Surrogate-model predictions

ML-estimated r2SCAN+rVV10 run on R-3m RbSmO2(10-14) on R3m KNO3(11-20) finished: ideal work of separation = 0.62 J/m^2
ML-estimated r2SCAN+rVV10 run on I4/mcm Hf2Si(211) on Fm-3m ThP(100) finished: ideal work of separation = 2.17 J/m^2
ML-estimated r2SCAN+rVV10 run on cubic NiAl(110) on a cubic ZnS(110) substrate (remark: this method failed a lab check: work of separation) finished: ideal work of separation = 0.87 J/m^2
ML-estimated r2SCAN+rVV10 run on Cmcm NbB(010) on P43212 ZnP2(001) (remark: this method failed a lab check: work of separation) finished: ideal work of separation = 2.53 J/m^2
ML-estimated r2SCAN+rVV10 run on La(111)–B-terminated Mo2B(001) interface (remark: this method has passed no lab check, and failed one on pairs that react) finished: ideal work of separation = 3.07 J/m^2
ML-estimated r2SCAN+rVV10 run on monoclinic TaSb2(20-1) on a tetragonal MgF2(100) substrate (remark: this method failed a lab check: work of separation) finished: ideal work of separation = 0.23 J/m^2
ML-estimated r2SCAN+rVV10 run on Chevrel-phase Mo3Te4(01-12) on a fcc Pb(100) substrate finished: ideal work of separation = 0.55 J/m^2
ML-estimated r2SCAN+rVV10 run on I4/mmm TiAl3(101) on I4/m Ti5Te4(110) finished: ideal work of separation = 1.6 J/m^2
ML-estimated r2SCAN+rVV10 run on orthorhombic PtSi(101) on a tetragonal BaMoO4(101) substrate (remark: this method failed a lab check: work of separation) finished: ideal work of separation = 0.64 J/m^2
ML-estimated r2SCAN+rVV10 run on Heusler Co2MnSn(111) on a cubic Ni3Ge(110) substrate finished: ideal work of separation = 4.63 J/m^2
ML-estimated r2SCAN+rVV10 run on orthorhombic PtGe2(010) on a cubic AlAs(100) substrate (remark: this method failed a lab check: work of separation) finished: ideal work of separation = 1.61 J/m^2
ML-estimated r2SCAN+rVV10 run on α2-Ti3Al(0001) on a tetragonal PbClF(001) substrate (remark: this method failed a lab check: work of separation) finished: ideal work of separation = 1.33 J/m^2
ML-estimated r2SCAN+rVV10 run on cubic ZrIr3(100) on a cubic CoSi2(110) substrate finished: ideal work of separation = 5.01 J/m^2
ML-estimated r2SCAN+rVV10 run on rutile RuO2(110) on a sodalite-type Ca4Al6O13(100) substrate (remark: this method failed a lab check: work of separation) finished: ideal work of separation = 1.03 J/m^2
ML-estimated r2SCAN+rVV10 run on bcc V(110) on a cubic MgS(100) substrate (remark: this method failed a lab check: work of separation) finished: ideal work of separation = 1.66 J/m^2
ML-estimated r2SCAN+rVV10 run on C40 TaGe2(10-10) on an antifluorite Rh2P(110) substrate finished: ideal work of separation = 3.09 J/m^2